Mg4KSbP2 in R-3m by ML-r2SCAN+rVV10 → predicted E_gap 1.1 eV
TaTh2BiO8 in I-42m by ML-r²SCAN → predicted E_gap 3.7 eV
W4Sn2Ni3Mn3Hf2 in R3m by ML-r²SCAN → predicted E_gap 0.0 eV
Ba4O3 in P-43m by ML-r2SCAN+rVV10 → predicted E_gap 0.0 eV
Sn3SbTe3S9 in P-1 by ML-r²SCAN → predicted E_gap 0.0 eV
NbS3 in P21/m by ML-vdW-DF3-opt2 → predicted E_gap 0.0 eV
CdMg2As2 in P3m1 by ML-r2SCAN+rVV10 → predicted E_gap 0.8 eV
La7C2AsI12 in P-1 by ML-r2SCAN+rVV10 → predicted E_gap 1.1 eV
Au12Bi3Ag9Ca4Ba2 in P-4m2 by ML-r²SCAN → predicted E_gap 0.0 eV
Pd3ScS in P4/m by ML-GGA-PBEsol → predicted E_gap 0.0 eV
W3LaB3 in Cmcm by ML-r²SCAN → predicted E_gap 0.0 eV
InAcTeO6 in P-31c by ML-r²SCAN → predicted E_gap 3.5 eV
HfPtNi5 in P4/mmm by ML-r²SCAN → predicted E_gap 0.0 eV
Mo3MgLaO8 in P63mc by ML-r²SCAN → predicted E_gap 0.7 eV
W6NbTaC3 in C2/m by ML-r²SCAN → predicted E_gap 0.0 eV
AgBi2Se3Br in P21/m by ML-r2SCAN+rVV10 → predicted E_gap 0.8 eV
CaMgFeP2O8 in P-1 by ML-r2SCAN+U → predicted E_gap 3.4 eV
MoY2O6 in Pbcn by ML-r²SCAN → predicted E_gap 2.9 eV
LaPd12Ru3 in P4/mmm by ML-r²SCAN → predicted E_gap 0.0 eV
C7H6ClNO in P21/c by ML-r2SCAN+rVV10 → predicted E_gap 3.2 eV
Ni2AgO4 in R-3m by ML-r2SCAN+U → predicted E_gap 0.0 eV
In6Pd4Ca in I-42m by ML-r²SCAN → predicted E_gap 0.0 eV
CuRuNiGe in F-43m by ML-r²SCAN → predicted E_gap 0.0 eV
MnB2O4 in Fd-3m by ML-r2SCAN+U → predicted E_gap 4.6 eV